Approximate values: calculated results with some random noise added.

For B on Be's site next to B on Be's site in wurtzite BeO (P63mc) (remark: the host may rearrange around B_Be–B_Be(-4); B_Be–B_Be(-4) may not be converged), we find the approximate PBE0 E_b for (B_Be–B_Be)′′′′ formed from B_Be′′′ + B_Be′ (energy released on pairing) to be about 2.7 eV.
What does approximate r²SCAN+rVV10 with HSE06 band edges give for the E_F − E_v at the interface of cubic PdCu3 (110)/zinc-blende BN (110) (remark: this method failed a lab check: a barrier's change between two metals on one substrate)? about 3.3 eV.
[approximate PBE0] The E_b for (Ti_Ga–V_Ga)′′ formed from Ti_Ga^{•} + V_Ga′′′ (energy released on pairing) for Ti on Ga's site next to a vacancy of Ga in beta-Ga2O3 (C2/m) (remark: v_Ga can rearrange into a lower defect) is 1.9 eV.
Note that the approximate HSE06 solute energy within In0.25Ga0.75N referenced to that within GaN for interfacial Fe occupying Ga or In lattice sites in the In0.25Ga0.75N/GaN(0001) heterostructure (2.85×10¹⁴/cm²) (remark: a nearly equal site gives another shift) is about -0.06 eV.
For reference, the approximate HSE06 metastable (-1/-2) defect level below the bottom of the conduction band for a F_O-C_O pair in ferroelectric orthorhombic HfO2 is 0.3 eV.
With approximate r²SCAN+rVV10, the work of separation W_sep for monoclinic HfSe3 (001) on top of tetragonal ThOSe (001) is 0.31 J/m2.
The metastable donor ionization energy (+1/0) for a Ta_Zr-N_O pair in monoclinic ZrO2, according to approximate HSE06, is about 4.01 eV.
According to approximate r2SCAN, the work of adhesion W_ad for rigid separation for Zr3V on amorphous HfO2 (remark: a learned potential made the glass) equals about 3.7 J/m2.
The predicted impurity segregation energy from the bulk for the phosphorus impurity in a cavity of the amorphous Ti0.50(Si,Ge)0.50 overlayer at its contact with the Si0.5Ge0.5 substrate (site 1, neighbouring 1 Ti, 2 Ge and 4 Si, sample 14), using approximate r²SCAN (VASP, relaxed, force limit: 0.01), is about 1.0 eV.
The predicted segregation energy from bulk Si for the Ge/Si(111) heterostructure with an interfacial Ge or Si atom replaced by Pb (1.95×10¹⁴/cm²), using approximate HSE06, is about -0.07 eV.
According to approximate HSE06, the E_b for Fermi level at the host's own trapped hole's level (energy released on pairing) for a H_i-La_Zr pair in monoclinic ZrO2 (P2_1/c) (remark: the host may rearrange around La_Zr–H_i(+2); the host may rearrange around La_Zr(+2)) equals -0.03 eV.
The entry for 1L-AlOCl/1L-TeO2 (remark: this method failed a lab check: barrier for holes) records the approximate r²SCAN+rVV10 with HSE06 band edges VBO (TeO2 relative to AlOCl) as about 1.59 eV.
Here the (+2/+1) defect level above the top of the valence band for Al on Zr's site next to Ta on Zr's site in monoclinic ZrO2 (P21/c) (remark: the host may rearrange around Al_Zr–Ta_Zr(+2)) is given by approximate PBE0 as 0.9 eV.
Approximate r2SCAN predicts the CBO (Al0.25Ga0.75As relative to GaAs) for the interface of Al0.25Ga0.75As on GaAs(001) to be about 0.19 eV.
The approximate r²SCAN+rVV10 with HSE06 band edges value of the E_c − E_F at the interface for SrF2 (111) with a Li (110) overlayer is 1.6 eV.
